Neural-network predictions for possibly hypothetical materials (not first-principles results):

| formula | space group | case | functional | remark | result |
|---|---|---|---|---|---|
| orthorhombic BaYAgSe3 | Cmcm | fluorine interstitial | an ML model of the study of a defect (r²SCAN, against HSE06's band edges) | further charges may be stable | E_f(defect) at E_F = (E_V + E_C)/2 for the most favorable chemical potentials 1.43 eV |
| orthorhombic SnGe3O8 | Immm | substitutional rhodium on the tin site | an ML model of the study of a defect (r²SCAN, against HSE06's band edges) | further charges may be stable | E_f(defect) at E_F = (E_V + E_C)/2 for the most favorable chemical potentials -0.08 eV |
| CdSnSbP | Cc | Rh on Cd's site | an ML model of the study of a defect (r²SCAN+rVV10, against HSE06's band edges) | further charges may be stable | E_f(defect) at E_F = (E_V + E_C)/2 for the most favorable chemical potentials 2.43 eV |
| Li3TaO4 | C2/c | Ti on Ta's site, in the growth that favours it most | ML-r²SCAN with HSE06 band edges | further charges may be stable | defect formation enthalpy with the Fermi energy at midgap -0.25 eV |
| β-barium aluminum pentafluoride | - | substitutional lanthanum on the barium site, growth conditions giving the lowest defect formation energy | ML-r²SCAN with HSE06 band edges | further charges may be stable | defect formation enthalpy with the Fermi energy at midgap -1.61 eV |
| rhombohedral Ag6Zn3As4O12 | R3 | zinc-on-arsenic antisite defect, growth conditions giving the lowest defect formation energy | ML-r²SCAN with HSE06 band edges | further charges may be stable | defect formation enthalpy with the Fermi energy at midgap 1.84 eV |
| BaTiO3 | Amm2 | interstitial H | an ML model of the study of a defect (r²SCAN, against HSE06's band edges) | further charges may be stable | E_f(defect) at E_F = (E_V + E_C)/2 for the most favorable chemical potentials 0.50 eV |
| tetragonal CdBeTe2 | I-42d | cadmium-on-beryllium antisite defect, growth conditions giving the lowest defect formation energy | ML-r²SCAN with HSE06 band edges | further charges may be stable | defect formation enthalpy with the Fermi energy at midgap 0.18 eV |
| monoclinic ZrTe2O8 | P2 | hydrogen interstitial | an ML model of the study of a defect (r²SCAN, against HSE06's band edges, with one trapped carrier's self-interaction removed) | further charges may be stable | E_f(defect) at E_F = (E_V + E_C)/2 for the most favorable chemical potentials -0.24 eV |
| monoclinic Li3AcNd2P12N24 | P21 | substitutional oxygen on the phosphorus site, growth conditions giving the lowest defect formation energy | ML-r²SCAN with HSE06 band edges | further charges may be stable | defect formation enthalpy with the Fermi energy at midgap 6.47 eV |
| ScSbSe3 | P21/m | Zn on Sb's site, in the growth that favours it most | ML-r²SCAN+rVV10 with HSE06 band edges | further charges may be stable | defect formation enthalpy with the Fermi energy at midgap 0.04 eV |
| tetragonal Ca4SnS5 | I4/mmm | vacancy on the tin sublattice, growth conditions giving the lowest defect formation energy | ML-r²SCAN+rVV10 with HSE06 band edges | further charges may be stable | defect formation enthalpy with the Fermi energy at midgap -0.39 eV |